The (-111) surface of Li6CuB4O10 (P1) was studied in ML-r²SCAN, where its specific surface energy equals 0.6 J m-2. Within ML-r²SCAN+rVV10, the (111) surface of Li2MgSe2 (P42/nmc) is found to have a specific surface energy of 0.5 J m-2. the Ca2GaGe2 (011) surface (Immm) was studied in ML-r²SCAN, where its specific surface energy equals 0.7 J m-2. Within ML-GGA-PBEsol, the Rh5Pt2Cu (103) surface (P4/mmm) is found to have a specific surface energy of 2.3 J m-2. the Fe4Bi2WO11 (201) surface (Cmc2_1) was studied in ML-r²SCAN+U, where its specific surface energy equals 0.7 J m-2. Within ML-r²SCAN+rVV10, the CaGa4 (100) surface (I4/mmm) is found to have a specific surface energy of 0.8 J m-2. The (20-1) surface of TiNbGa3Ru6Pt3 (C2/m) was studied in ML-r²SCAN, where its specific surface energy equals 2.3 J m-2. The (110) surface of CdZn7Se8 (F-43m) was studied in ML-r²SCAN, where its specific surface energy equals 0.4 J m-2. Within ML-r²SCAN, the Al2Zn9W4N3 (111) surface (Fm-3m) is found to have a specific surface energy of 1.3 J m-2. the SiIrZn (110) surface (Cmcm) was studied in ML-r²SCAN, where its specific surface energy equals 1.2 J m-2. the Ca2SnSiP4 (101) surface (I-4) was studied in ML-r²SCAN+rVV10, where its specific surface energy equals 0.8 J m-2. Within ML-r²SCAN, the (10-10) surface of Sr2HfMg4Zr12 (P-3) is found to have a specific surface energy of 1.2 J m-2. the Pd6As (0001) surface (P31m) was studied in ML-r²SCAN+rVV10, where its specific surface energy equals 1.6 J m-2. the Hf2RuIr (011) surface (Cmcm) was studied in ML-r²SCAN, where its specific surface energy equals 2.2 J m-2. the CaCuO2 (01-12) surface (R-3m) was studied in ML-r²SCAN, where its specific surface energy equals 0.6 J m-2. the Ba3AcInTe4I4 (010) surface (Fdd2) was studied in ML-r²SCAN, where its specific surface energy equals 0.2 J m-2.